Machine-learning estimates, not calculations

crystal & system & functional & remark & result \\
\hline
theta-Al2O3 & P on Al's site next to Si on Al's site & ML-HSE06 & shallow levels aren't counted & energy of the +3/+1 transition above the valence band top 3.74 eV \\
polar orthorhombic HfO2 & substitutional N on the O site and one B atom in place of a host Hf atom side by side & ML-estimated HSE06 & shallow levels aren't counted & thermodynamic charge transition level (-2/-3) from the valence band 5.59 eV \\